Properties predicted by machine learning (not calculations).

[ML-DFT (r2SCAN)] Ti3Cu4Ga2 (Cmcm), (130) surface: surface energy = 1.87 J/m²
[ML-DFT (r2SCAN)] Cl6FeLa (R-3, #148), (2-1-13) surface plane: surface energy = 0.17 J/m²
[ML-DFT (r2SCAN)] LaRhF6 (R-3), (10-14) surface: surface energy = 0.67 J/m²
[ML-DFT (r2SCAN)] HfRuS6Sr2 (Fm-3m, #225), (111) surface plane: surface energy = 0.72 J/m²
[ML-r²SCAN+rVV10] Bi8LuSn2V (R-3m, #166), (01-18) surface plane: surface energy = 0.56 J/m²
[ML-DFT (r2SCAN)] Ru2W (P63/mmc, #194), (11-24) surface plane: surface energy = 2.98 J/m²
[ML-r²SCAN+rVV10] Y6Zn5 (C2/m, #12), (100) surface plane: surface energy = 1.32 J/m²
[ML-r²SCAN+rVV10] O3RbTa (C2/m, #12), (010) surface plane: surface energy = 0.66 J/m²
[ML-r²SCAN+rVV10] CuGaSe2 (P3m1, #156), (11-21) surface plane: surface energy = 0.42 J/m²
[ML-r²SCAN+rVV10] SrPr2Te2Se2 (P2/m), (001) surface: surface energy = 0.57 J/m²
[ML-DFT (r2SCAN)] B6Hf5 (Cmmm, #65), (010) surface plane: surface energy = 2.11 J/m²
[ML-DFT (r2SCAN)] Hf2Re5WY (C2221, #20), (100) surface plane: surface energy = 2.83 J/m²